SiGe(001) contacted by V3Rh by ML-r²SCAN with HSE06 band edges (remark: this method failed a lab check) -> ΦBn 0.68 eV